Rough figures, taken from calculations and perturbed at random.

Result for In_i diffusion in boron nitride (BN) (#194, hexagonal, q=+1), approximate HSE06 level, migration barrier in the (0 0 1) plane: about 0.05 eV.
The table lists the approximate r2SCAN metastable charge-state transition level (2-/1-) referenced to the VBM for an Y–Mg defect pair (Y_Ti–Mg_Ti) in anatase titanium(IV) oxide (#141) as about 0.7 eV.
According to approximate r2SCAN (Ansatz, on VASP's structure), the segregation energy with respect to a bulk site for C for Si in plane 2 (site 1, with 2 Ge and 2 Si as neighbours) at a contact of amorphous Ti0.50(Si,Ge)0.50 on Si0.5Ge0.5, sample 9 equals about 0.15 eV.
The approximate HSE06 metastable charge-state transition level (0/1+) referenced to the VBM for a P–P defect pair (P_Si–P_Si) in hafnon (hafnium(IV) silicate) is 4.71 eV.
